Estimated by a model fitted to DFT

Within ML-r2SCAN+rVV10, CoSi (110) covered by Ti3Ge (110) is found to have a work of separation of 3.12 J/m². CuGaSe2 (110) covered by LaCd (110) was studied in ML-r2SCAN+rVV10 (remark: this method failed a lab check: work of separation), where its work of separation equals 1.78 J/m². Ag2BaSnS4 (001) covered by hexagonal CdS (11-20) was studied in ML-r2SCAN+rVV10, where its work of separation equals 0.7 J/m². B-terminated YB2 (0001) (aluminium diboride structure) covered by Pb (001) was studied in ML-r2SCAN+rVV10 (remark: this method has passed no lab check, and failed one on pairs that react), where its work of separation equals 2.2 J/m². Ba2PbO4 (110) covered by Ca3SiO (001) was studied in ML-r2SCAN+rVV10, where its work of separation equals 1.82 J/m². Within ML-r2SCAN+rVV10, HoTl (100) covered by Nb5Te4 (110) is found to have a work of separation of 1.79 J/m². Within ML-r2SCAN+rVV10, Na2O (110) covered by BaF2 (111) is found to have a work of separation of 0.76 J/m². Within ML-r2SCAN+rVV10, W2C (101) (ζ-Fe2N structure) covered by NiAl (110) (remark: this method has passed no lab check, and failed one on pairs that react) is found to have a work of separation of 3.16 J/m². Within ML-r2SCAN+rVV10, P3121 GeO2(10-10) on Pnna BiTaO4(010) is found to have a work of separation of 1.19 J/m². Within ML-r2SCAN+rVV10, Ti (0001) covered by Na (111) is found to have a work of separation of 1.24 J/m². Within ML-r2SCAN+rVV10, Y2BiO2 (103) covered by Pt2Si (100) is found to have a work of separation of 1.78 J/m². Cr5B3 (101) covered by fcc Co (100) was studied in ML-r2SCAN+rVV10, where its work of separation equals 5.5 J/m². Within ML-r2SCAN+rVV10, Ca-terminated CaSnO3 (010) (orthorhombic perovskite structure) covered by Ta (110) (remark: this method failed a lab check: a work of adhesion's change between two substrates) is found to have a work of separation of 1.89 J/m². Within ML-r2SCAN+rVV10, SnS (100) covered by Co2AlSi2 (0001) (remark: this method failed a lab check: work of separation) is found to have a work of separation of 0.59 J/m². NbIr3 (100) covered by BaAg5 (10-10) was studied in ML-r2SCAN+rVV10, where its work of separation equals 2.93 J/m². Within ML-r2SCAN+rVV10, In6WO12 (0001) covered by Ta (111) (remark: this method failed a lab check: work of separation) is found to have a work of separation of 3.12 J/m².